AsCuS3 in Pnma, orthorhombic; ML-r²SCAN+rVV10; sound velocity vT (shear mode): 2.03 km/s
MgPtTi2 in P4/mmm, tetragonal; ML-r2SCAN meta-GGA; sound velocity vT (shear mode): 2.70 km/s